Estimates for ideal, clean interfaces

an Al (110)/Cu2MgSiSe4 (010) stack was studied in surrogate r²SCAN+rVV10 (remark: this method failed a lab check: work of separation), where its work of separation equals 0.76 J/m².
P42/mnm CrO2(100) on P3121 Te(10-10) was studied in surrogate r²SCAN+rVV10 (remark: this method failed a lab check: work of separation), where its work of separation equals 0.58 J/m².
a ScAlO3 (110)/OsP2 (010) stack was studied in surrogate r²SCAN+rVV10, where its work of separation equals 1.33 J/m².
Within surrogate r²SCAN+rVV10, NaTaO3 (010) with a Ca (111) overlayer (remark: this method failed a lab check: a work of adhesion's change between two substrates) is found to have a work of separation of 1.07 J/m².
Within surrogate r²SCAN+rVV10, a LaB6 (111)/ScB12 (111) stack is found to have a work of separation of 3.61 J/m².
P-3m1 SrMg2N2(0001) on P63mc InN(0001)B was studied in surrogate r²SCAN+rVV10, where its work of separation equals 2.26 J/m².
Im-3m Fe(110) on Fddd RuGa2(010) was studied in surrogate r²SCAN+rVV10 (remark: this method failed a lab check: work of separation), where its work of separation equals 3.45 J/m².
Within surrogate r²SCAN+rVV10, a Hf3Te2 (001)/As2Te3 (201) stack (remark: this method failed a lab check: work of separation) is found to have a work of separation of 0.26 J/m².
Within surrogate r²SCAN+rVV10, a ScAl3 (100)/PdS2 (001) stack (remark: this method failed a lab check: work of separation) is found to have a work of separation of 1.36 J/m².
a RbTbS2 (10-14)/SrMg2As2 (10-11) stack was studied in surrogate r²SCAN+rVV10, where its work of separation equals 0.69 J/m².
Within surrogate r²SCAN+rVV10, an InTe (100)/FeCo (110) stack is found to have a work of separation of 1.77 J/m².
Within surrogate r²SCAN+rVV10, a Li2O (111)/SrIn2O4 (100) stack is found to have a work of separation of 1.65 J/m².
Within surrogate r²SCAN+rVV10, a PtSn2 (111)/YP (100) stack is found to have a work of separation of 0.97 J/m².
a SbI3 (0001)/SrMg2Bi2 (0001) stack was studied in surrogate r²SCAN+rVV10, where its work of separation equals 0.31 J/m².
Within surrogate r²SCAN+rVV10, a PmPo (100)/NaTlO2 (10-14) stack (remark: this method failed a lab check: work of separation) is found to have a work of separation of 1.51 J/m².
an Ir (100)/Sn (100) stack was studied in surrogate r²SCAN+rVV10, where its work of separation equals 3.86 J/m².
Within surrogate r²SCAN+rVV10, a Pd4Se (100)/LaH2 (110) stack is found to have a work of separation of 3.09 J/m².
Within surrogate r²SCAN+rVV10, a NiAs (10-10)/ScPd3 (110) stack is found to have a work of separation of 2.67 J/m².
Within surrogate r²SCAN+rVV10, Fm-3m Cu(111) on Cmce Bi2TeO6(010) (remark: this method failed a lab check: work of separation) is found to have a work of separation of 1.64 J/m².
a Ti6O (0001)/YPd3 (111) stack was studied in surrogate r²SCAN+rVV10, where its work of separation equals 4.22 J/m².
KBr (001) with a RuAl (110) overlayer was studied in surrogate r²SCAN+rVV10 (remark: this method failed a lab check: a work of adhesion's change between two substrates), where its work of separation equals 0.48 J/m².
a Mg (10-10)/Mo5Si3 (101) stack was studied in surrogate r²SCAN+rVV10, where its work of separation equals 2.47 J/m².
Ti-terminated Ti3AlC2 (0001) with a CuAu (101) overlayer was studied in surrogate r²SCAN+rVV10 (remark: this method has passed no lab check, and failed one on pairs that react), where its work of separation equals 3.97 J/m².
Within surrogate r²SCAN+rVV10, a Sr3Ti2O7 (001)/LiBr (100) stack is found to have a work of separation of 0.82 J/m².